Estimates for ideal, clean interfaces

Calculations on a Na (110) [Im3̄m]/YAlO₃ (001) [Pnma] stack with ML-estimated r²SCAN+rVV10 (remark: this method failed a lab check: work of separation) yield an interfacial work of separation of 0.61 J m⁻².